Estimates for ideal, clean interfaces

We ran ML-r2SCAN+rVV10 on Pd(100) [Fm-3m] on a PdHg(111) [P4/mmm] substrate and found that its work of separation is 2.88 J/m².
We ran ML-r2SCAN+rVV10 on CaZrO3(001) [Pnma] on an YNiBi(110) [F-43m] substrate and found that its work of separation is 1.08 J/m².
We ran ML-r2SCAN+rVV10 on SrHfO3(001) [Pnma] on a K2MgH4(001) [I4/mmm] substrate and found that its work of separation is 0.44 J/m².
We ran ML-r2SCAN+rVV10 on Pm-3m LaPd3(111) on P-6m2 GaSe(0001) (remark: this method failed a lab check: work of separation) and found that its work of separation is 0.72 J/m².
We ran ML-r2SCAN+rVV10 on RhSi(100) [P213] on a SrS(100) [Fm-3m] substrate (remark: this method failed a lab check: work of separation) and found that its work of separation is 0.79 J/m².
We ran ML-r2SCAN+rVV10 on TbMg(110) [Pm-3m] on a HfIr3(111) [Pm-3m] substrate and found that its work of separation is 3.57 J/m².
We ran ML-r2SCAN+rVV10 on NiB(111) [Cmcm] on a ScSi(001) [Cmcm] substrate and found that its work of separation is 2.59 J/m².
When AgGaSe2(110) [I-42d] on a BaTiO3(110) [P4mm] substrate is calculated with ML-r2SCAN+rVV10, the work of separation is 0.97 J/m².
We ran ML-r2SCAN+rVV10 on Ce(111) on top of Ni2Si(101) (remark: this method has passed no lab check, and failed one on pairs that react) and found that its work of separation is 3.43 J/m².
When LiTl(110) [Pm-3m] on a Pt2Si(101) [I4/mmm] substrate is calculated with ML-r2SCAN+rVV10, the work of separation is 2.2 J/m².
When FeNi(101) [P4/mmm] on a BaSb2O6(11-20) [P-31m] substrate is calculated with ML-r2SCAN+rVV10 (remark: this method failed a lab check: work of separation), the work of separation is 2.8 J/m².
When AlN(10-10) [P63mc] on a K2O(111) [Fm-3m] substrate is calculated with ML-r2SCAN+rVV10, the work of separation is 0.87 J/m².
We ran ML-r2SCAN+rVV10 on Pm-3n Nb3Te(110) on Pnma GaO2H(100) (remark: this method failed a lab check: work of separation) and found that its work of separation is 1.62 J/m².
We ran ML-r2SCAN+rVV10 on Hg3S2Cl2(100) [I213] on a C(100) [Fd-3m] substrate and found that its work of separation is 1.37 J/m².
We ran ML-r2SCAN+rVV10 on Ga(010) on C(0001) (graphite structure) (remark: this method failed its lab check) and found that its work of separation is 0.28 J/m².
We ran ML-r2SCAN+rVV10 on SrZrN2(10-14) [R-3m] on a Sr2SnS4(100) [Ama2] substrate and found that its work of separation is 0.7 J/m².
We ran ML-r2SCAN+rVV10 on Nd2O2Se(0001) [P-3m1] on a NaYS2(0001) [R-3m] substrate and found that its work of separation is 0.59 J/m².
When Hf3Si2(110) [P4/mbm] on a TaS3(10-1) [P21/m] substrate is calculated with ML-r2SCAN+rVV10, the work of separation is 3.22 J/m².
We ran ML-r2SCAN+rVV10 on Cr3C2(100) [Pnma] on a SrTiO3(100) [Pm-3m] substrate (remark: this method failed a lab check: work of separation) and found that its work of separation is 2.71 J/m².
We ran ML-r2SCAN+rVV10 on MoGe2(001) [Pnma] on a Cu6Sn5(100) [C2/c] substrate and found that its work of separation is 2.34 J/m².
When PrPt2(111) [Fd-3m] on a Fe3Si(110) [Fm-3m] substrate is calculated with ML-r2SCAN+rVV10, the work of separation is 3.24 J/m².
When Cmcm LaRh(010) on Fm-3m Na2Se(111) is calculated with ML-r2SCAN+rVV10 (remark: this method failed a lab check: work of separation), the work of separation is 0.58 J/m².
When SrN6(011) [Fddd] on a PbS(110) [Fm-3m] substrate is calculated with ML-r2SCAN+rVV10, the work of separation is 0.51 J/m².
We ran ML-r2SCAN+rVV10 on Si3N4(0001) [P63/m] on a KLaO2(0001) [R-3m] substrate and found that its work of separation is 1.27 J/m².